A fitted model's guesses for known or invented materials:

[ML-r²SCAN+rVV10] Ba3Sn2As4 (C2/c): universal elastic anisotropy index = 0.6
[ML-r2SCAN meta-GGA] Rb4Zn3O5 (C2/c): vib. free energy (298 K) = -13 meV atom⁻¹
[ML-r²SCAN+rVV10 shifted to the HSE06 gap] C5H7BrO2Pd (P-1): n (E ∥ c, λ = 589 nm) = 1.9
[ML-r2SCAN meta-GGA] AlPtMo3 (Cmcm): C33 = 413 GPa
[ML-r²SCAN+SOC] RbNa2LaBr6 (R3): k-linear spin-splitting coefficient of the valence band = 0.104 eV Å
[ML-r²SCAN+U] monoclinic Ba2BiTaO6: C11 = 224 GPa
[ML-r²SCAN+rVV10] TlLaGeBr6 (P312): electron effective mass in the ab plane = 17 m_e
[ML-r2SCAN meta-GGA] Y5Ga2Fe2Ir5 (Cccm): Debye temperature (ΘD) = 266 K
[ML-r²SCAN+U] Ba3Ni2Mo4W2O18 (P1), at 300 K: κph = 2.9 W/m·K
[ML-r2SCAN meta-GGA] CoSn3O7 (P-1), T = 300 K: lattice component of thermal diffusivity = 5 mm²/s
[ML-r2SCAN meta-GGA] Y2Co5Ni5 (Pmmm): absorption cross section per unit volume of a small sphere in water from 400 to 700 nm = 15 μm²/μm³
[ML-r²SCAN shifted to the HSE06 gap] SrPuO3 (Pnma): n (E ∥ c, λ = 589 nm) = 2.2
[ML-r2SCAN meta-GGA] Bi7AuO12 (P4/mmm): index of refraction (n) = 2.5
[ML-r2SCAN meta-GGA] ScMn2Si2 (Pbcm): logarithmic derivative of the magnetic moment with respect to volume = 1.7
[ML-r2SCAN meta-GGA] Rh2ZnGa (P4/mmm): C12 = 147 GPa
[ML-r²SCAN+rVV10 with HSE06 band edges] RuSe2(100) (Pa-3)/InGaO3(11-20) (P63/mmc): CBO (film relative to the substrate) = -0.8 eV
[ML-r2SCAN meta-GGA] CuZn2WO6 (P1): C11 = 258 GPa
[ML-r²SCAN+rVV10] CoAl(110) on a Ta2O5(111) (B-type pentoxide structure) substrate (remark: this method failed a lab check): contact angle θ = 124 °
[ML-r2SCAN meta-GGA] Mn7ScAs2 (C2/m): absolute spin polarisation at the Fermi level = 1 %
[ML-r²SCAN+U shifted to the HSE06 gap] PdSeO2 (P1): birefringence (λ = 589 nm) = 0.6
[ML-r2SCAN meta-GGA] CuCoSe4 (P2/c): vib. free energy (100 K) = 25 meV atom⁻¹
[ML-HSE06 hybrid DFT] Ca4Al6O12Se (I-43m): estimated fundamental gap including spin–orbit effects = 4.6 eV
[ML-r2SCAN meta-GGA] Sc5CuIn2 (Pbam): −ε′/ε″ (633 nm) = 0.2
[ML-r²SCAN+rVV10] Zr(0001) on a CoO-terminated PtCoO2(01−11) (delafossite structure) substrate (remark: this method failed a lab check): contact angle θ = 2 °
[ML-r2SCAN meta-GGA] Ac3S4F (C2/c): Young's modulus E = 68 GPa
[ML-r2SCAN meta-GGA] CaAuO2F (P21/m), (1 0 0) slab, from the bulk band edges: CBM depth below vacuum = 4.7 eV
[ML-r²SCAN+rVV10] Sn3Sb (R3m): C11 = 83 GPa
[ML-r2SCAN meta-GGA] Y4NbC5 (I4): reflectance dip wavelength = 437 nm
[ML-r²SCAN+rVV10] Ba3Pr2F (Cmcm): energy of the lowest plasmon mode = 7 eV
[ML-r2SCAN meta-GGA] NaNdPdO3 (P-1): C12 = 75 GPa
[ML-r2SCAN meta-GGA] Hf2V3Be (R-3m): absorption cross section per unit volume of a small sphere in water from 700 to 1350 nm = 4.1 μm²/μm³
[ML-r²SCAN+SOC] Rb3PSe4 (Pnma): r²SCAN bandgap including SOC = 2.3 eV